ML-r2SCAN gives the (112) facet of NdYO$_3$ (space group Pnma, no. 62) (remark: 4f levels left out) a valence band maximum below the vacuum level of 5.72 eV.
ML-r2SCAN predicts that the (001) facet of SrZn$_2$In$_3$ (space group C2/m, no. 12) has a vacuum work function of 3.51 eV.